Task: estimate the ML-HSE06+SOC result for Al0.5Ga0.5As0.5625P0.4375/Si0.875Ge0.125 on Si0.5Ge0.5(110) (remark: this method failed a lab check).
Answer: conduction band offset of the second layer with respect to the first layer -0.4 eV

Task: estimate the ML-r2SCAN+rVV10 and HSE06 result for LaBi3O6 in P-1.
Answer: ε_inf 4.8

Q: What does ML-r2SCAN+rVV10 with HSE06 band edges give for a BaZrN₂(001) (P4/nmm)/Sr₂Si(001) (Pnma) stack?
A: The valence band offset of the film with respect to the substrate is -1.4 eV.

Task: estimate the ML-r2SCAN+rVV10 result for CoSn₂(110) (I4/mcm) on a Cr(100) (Im3̄m) substrate (remark: this method failed a lab check).
Answer: work of interfacial separation 2.5 J/m2

Task: estimate the ML-DFT (r2SCAN) result for LiWP₂O₇ in No. 5 (remark: without LO-TO splitting).
Answer: highest optical phonon frequency at Γ 1188 cm-1

Q: What does ML-DFT (r2SCAN) give for CdZnSiTe₂Se₂ in No. 5?
A: The predicted band gap Eg is 1.7 eV.

Task: estimate the ML-DFT (r2SCAN) result for Ba₂Zn₃Al₂ in No. 12.
Answer: predicted band gap Eg 0.0 eV

Task: estimate the ML-DFT (r2SCAN) result for ZnC2O4 in P21/c (remark: without LO-TO splitting).
Answer: highest optical phonon frequency at Γ 1698 cm-1

Q: What does ML-DFT (r2SCAN) give for Sc₂SiNi₆Au₃ in No. 55?
A: The heat of formation is -0.5 eV atom⁻¹.

Task: estimate the ML-DFT (r2SCAN) result for YIrRh in No. 62.
Answer: shear modulus μ 62 GPa

Q: What does ML-r2SCAN+rVV10 with HSE06 band edges give for CoAl(110) on Ti-ended PbTiO3(100) (tetragonal perovskite structure)?
A: The n-type SBH is 0.6 eV.

Q: What does ML-DFT (r2SCAN) give for Mg₂Sc₂CuRhAu₂ in No. 115?
A: The ħω_p is 5.6 eV.

Q: What does ML-r2SCAN+U give for CuPtV4O12 in C2?
A: The hole effective mass mp* is 8 m_e.

Task: estimate the ML-DFT (r2SCAN) result for La₄Al₅GaMo₂O₂₁ in No. 71.
Answer: heat of formation -3.1 eV atom⁻¹

Q: What does ML-DFT (r2SCAN) give for the (110) HfZr₅N₃ surface in No. 65?
A: The surface energy σ is 2.2 J/m2.

Q: What does ML-DFT-PBEsol give for the (110) HfMo₂Al surface in No. 123?
A: The electron work function is 4.4 eV.